According to ML-r2SCAN meta-GGA, Ba<sub>3</sub>Mn<sub>5</sub>Ni<sub>5</sub>Sb<sub>10</sub>Sr<sub>2</sub> (P2/m) has a cohesive energy of 3.6 eV/atom.

According to ML-r2SCAN meta-GGA, MnMo<sub>3</sub>V<sub>3</sub> (P2<sub>1</sub>/m) has a cohesive energy of 5.0 eV/atom.

According to ML-r²SCAN+rVV10, B<sub>13</sub>H<sub>16</sub>LiZn (C2) has a cohesive energy of 4.2 eV/atom.

At the ML-r²SCAN+rVV10 level, As<sub>3</sub>PH<sub>20</sub>C<sub>10</sub>O<sub>12</sub> (R3m) shows a cohesive energy of 4.4 eV/atom.

At the ML-r2SCAN meta-GGA level, Al<sub>2</sub>Bi<sub>4</sub>MnS<sub>4</sub> (P2/m) shows a cohesive energy of 3.5 eV/atom.

According to ML-r2SCAN meta-GGA, CuSb<sub>3</sub>Sr<sub>2</sub> (P6<sub>3</sub>/mmc) has a cohesive energy of 3.3 eV/atom.

According to ML-r2SCAN meta-GGA, CoGaPt (P4/m) has a cohesive energy of 4.8 eV/atom.

According to ML-r2SCAN meta-GGA, Na6Ca8Ag2AsP7 (Cmmm) has a cohesive energy of 3.3 eV/atom.

According to ML-r2SCAN meta-GGA, H<sub>7</sub>NaNi<sub>4</sub> (I4/mmm) has a cohesive energy of 3.1 eV/atom.

According to ML-r2SCAN meta-GGA, SrAs2O6 (C2/c) has a cohesive energy of 4.6 eV/atom.

At the ML-r2SCAN meta-GGA level, Ag<sub>11</sub>BaPd (C2/m) shows a cohesive energy of 3.0 eV/atom.

At the ML-r2SCAN meta-GGA level, Co<sub>6</sub>Cu<sub>5</sub>Zr (P1) shows a cohesive energy of 4.5 eV/atom.

According to ML-r²SCAN+rVV10, La<sub>5</sub>Se<sub>4</sub>Sn (I4/mmm) has a cohesive energy of 5.6 eV/atom.

According to ML-r2SCAN meta-GGA, Ge<sub>2</sub>O<sub>8</sub>PaTl<sub>3</sub> (P-3m1) has a cohesive energy of 5.0 eV/atom.

At the ML-r²SCAN+rVV10 level, LiO<sub>3</sub>PbRb (Cmcm) shows a cohesive energy of 3.8 eV/atom.

At the ML-r²SCAN+rVV10 level, Sb<sub>6</sub>Se<sub>3</sub>SnTe<sub>10</sub>Tl<sub>4</sub>Y<sub>16</sub> (R-3m) shows a cohesive energy of 4.7 eV/atom.

According to ML-r2SCAN meta-GGA, In<sub>4</sub>Pd<sub>5</sub>Sn (P4/mmm) has a cohesive energy of 3.8 eV/atom.

At the ML-r2SCAN meta-GGA level, Au<sub>3</sub>BaHf<sub>2</sub> (P4/mmm) shows a cohesive energy of 4.7 eV/atom.

According to ML-r2SCAN meta-GGA, Ir<sub>10</sub>Mg<sub>7</sub>O<sub>49</sub>Sn<sub>14</sub> (R3) has a cohesive energy of 5.0 eV/atom.

According to ML-r²SCAN+rVV10, AgAu<sub>6</sub>Ce (P-1) has a cohesive energy of 4.0 eV/atom.

According to ML-r2SCAN meta-GGA, BCFeLu (P4/nmm) has a cohesive energy of 6.1 eV/atom.

At the ML-r²SCAN+rVV10 level, Rb3Ce2PuS6 (C2/m) shows a cohesive energy of 4.8 eV/atom.

According to ML-r2SCAN meta-GGA, La3YSn (Cmcm) has a cohesive energy of 4.2 eV/atom.

According to ML-r2SCAN meta-GGA, Nb2MoIn (P4/nmm) has a cohesive energy of 5.3 eV/atom.

At the ML-r2SCAN meta-GGA level, CuPt<sub>2</sub>RhSc<sub>4</sub> (R-3m) shows a cohesive energy of 5.6 eV/atom.

According to ML-r2SCAN meta-GGA, Ge<sub>3</sub>La<sub>2</sub>Rh<sub>2</sub> (Cm) has a cohesive energy of 5.3 eV/atom.

At the ML-r2SCAN meta-GGA level, HfLi<sub>2</sub>Se<sub>5</sub>Sr<sub>2</sub> (C2/m) shows a cohesive energy of 4.4 eV/atom.

According to ML-r2SCAN meta-GGA, NpO<sub>8</sub>P<sub>2</sub>Rb (C2/m) has a cohesive energy of 5.6 eV/atom.

At the ML-r2SCAN meta-GGA level, Ge<sub>3</sub>Ir<sub>4</sub>Ti (I4/mmm) shows a cohesive energy of 6.0 eV/atom.

According to ML-r2SCAN meta-GGA, Pt<sub>12</sub>TaZn<sub>3</sub> (P4/mmm) has a cohesive energy of 5.5 eV/atom.

According to ML-r2SCAN meta-GGA, AlGeTaO6 (Pc) has a cohesive energy of 6.3 eV/atom.

According to ML-r²SCAN+rVV10, CaTh2MgS6 (Pnma) has a cohesive energy of 5.7 eV/atom.